formula & space group & system & theory & valence band maximum below the vacuum level [eV] \\
\hline
Mg$_{12}$Sb$_{6}$Se$_{19}$S$_{2}$(10$\bar{2}$) slab & P$\bar{1}$ & from the bulk band edges & ML-HSE06 & 5.43 \\
MgB$_{2}$C$_{2}$(011) slab & Pnnm & from the bulk band edges & ML-HSE06 & 4.15 \\
Pb2As3S6Br & Cmm2 & (021) surface, from the bulk band edges & ML-HSE06 & 6.32 \\
RbBaTiTaO$_{6}$(11$\bar{2}$0) slab & R3m & from the bulk band edges & ML-HSE06 & 7.05 \\
RbZnO & I4/mmm & (001) surface, from the bulk band edges & ML-r²SCAN & 2.52 \\
La$_{3}$WO$_{6}$Cl$_{3}$(10$\bar{1}$0) slab & P6$_{3}$/m & from the bulk band edges & ML-r²SCAN & 7.24 \\
FeMgO$_{3}$ (iron magnesium oxide) & R$\bar{3}$ & (0001) facet, from the bulk band edges & ML-r2SCAN+U & 5.81 \\
TiHg4Te3Se4 & R-3 & (11-26) surface, from the bulk band edges & ML-r2SCAN+rVV10 & 5.35 \\